Estimates for ideal, clean interfaces

Pb(001)–MoB2(10−14) (rhombohedral MoB2 structure) interface by surrogate r²SCAN+rVV10 (remark: this method has passed no lab check, and failed one on pairs that react) → separation work 1.62 J/m²
R-3m B13C2(01-15)/P6/mmm TaB2(0001) by surrogate r²SCAN+rVV10 → ideal work of separation (W_sep) 4.59 J/m²
I-42m Cu2HgGeS4(001)/Fm-3m NaCl(100) by surrogate r²SCAN+rVV10 → ideal work of separation (W_sep) 0.36 J/m²
F-43m GaSb(100) on F-43m ScPtSb(100) by surrogate r²SCAN+rVV10 → ideal work of separation (W_sep) 1.97 J/m²
P6/mmm NbAu2(10-10)/Fm-3m NaCl(100) by surrogate r²SCAN+rVV10 (remark: this method failed a lab check: work of separation) → ideal work of separation (W_sep) 0.69 J/m²
Pm-3m NdZn(111)/P-3m1 La2O3(0001) by surrogate r²SCAN+rVV10 (remark: this method failed a lab check: work of separation) → ideal work of separation (W_sep) 1.31 J/m²
P-3m1 Ag2F(10-10) on Cmcm NbB(001) by surrogate r²SCAN+rVV10 → ideal work of separation (W_sep) 2.93 J/m²
Fm-3m Co2FeSi(100)/Pnnm RuAs2(101) by surrogate r²SCAN+rVV10 (remark: this method failed a lab check: work of separation) → ideal work of separation (W_sep) 3.19 J/m²
P63/mmc Ti3AlC2(0001)/P6222 NbSi2(10-10) by surrogate r²SCAN+rVV10 → ideal work of separation (W_sep) 4.15 J/m²
P6/mmm ZrB2(10-11)/I41/amd Sn(100) by surrogate r²SCAN+rVV10 → ideal work of separation (W_sep) 1.97 J/m²
R-3c LaCuO3(01-12)/Fd-3m Si(100) by surrogate r²SCAN+rVV10 (remark: this method failed a lab check: work of separation) → ideal work of separation (W_sep) 5.94 J/m²
P63/mmc Pr(0001)/Pm-3m LaCd(111) by surrogate r²SCAN+rVV10 → ideal work of separation (W_sep) 1.74 J/m²
C2/c Pd5B2(100)/R-3m B6As(10-11) by surrogate r²SCAN+rVV10 (remark: this method failed a lab check: work of separation) → ideal work of separation (W_sep) 3.1 J/m²
I4/mmm Gd2BiO2(001)/Pnma YScO3(100) by surrogate r²SCAN+rVV10 (remark: this method failed a lab check: work of separation) → ideal work of separation (W_sep) 1.89 J/m²
P63/mmc Tl(0001)/P63/mmc Co(10-10) by surrogate r²SCAN+rVV10 → ideal work of separation (W_sep) 2.09 J/m²
P-31c Ti6O(10-10)/Fddd TiSi2(111) by surrogate r²SCAN+rVV10 → ideal work of separation (W_sep) 4.17 J/m²